Calculated results with some random noise added

Q: What does approximate HSE06 give for N on O's site next to a vacancy of O in monoclinic HfO2 in P21/c (remark: the host may rearrange around N_O–v_O(+7); N_O–v_O(+7) may not be converged; N_O(+5) may not be converged)?
A: The binding energy (N_O (q = +5) + V_O (q = +2) → (N_O-V_O) (q = +7), isolated defects minus complex) is -0.73 eV.